Machine-learning estimates, not calculations

Calculations on a Ti–In defect pair (Ti_B–In_B) in c-boron nitride with surrogate HSE06 (remark: shallow levels aren't counted) yield an E(+/0) - E_VBM of 3.77 eV.